1. Mg2Ni2PtBr2F10 in R-3m, (11-20) surface: ML-r2SCAN+rVV10 ionization energy 7.11 eV
2. ScV9Bi3O24 (40-3) surface in C2: ML-r2SCAN+U ionization energy 5.23 eV